Surrogate-model predictions

At the ML-estimated HSE06 level, As on Si's site next to Ge on Si's site in hafnon, HfSiO4 shows a E_B (neutral) of -0.02 eV.